Surrogate-model predictions

Task: estimate the surrogate r2SCAN+rVV10 result for SiSe2(010) on ZnFe2O4(100).
Answer: interface separation energy 0.8 J/m2

Q: What does surrogate r2SCAN+rVV10 give for LaRu2(111) on RuB2(100)?
A: The interface separation energy is 3.4 J/m2.

Q: What does surrogate r2SCAN+rVV10 give for Ba(110) on ScPO4(100) (zircon structure) (remark: this method failed a lab check: a work of adhesion's change between two substrates)?
A: The work of interfacial separation per unit area is 0.8 J/m2.

Task: estimate the surrogate r2SCAN+rVV10 result for Al(100) on InAs(100) (remark: this method failed a lab check: work of separation).
Answer: interface separation energy 1.5 J/m2

Task: estimate the surrogate r2SCAN+rVV10 result for SmRh(111) on MgPd(110).
Answer: interface separation energy 2.5 J/m2

Task: estimate the surrogate r2SCAN+rVV10 result for Rh(001) on a MoSi2(110) substrate (remark: this method has passed no lab check, and failed one on pairs that react).
Answer: work of interfacial separation per unit area 5.1 J/m2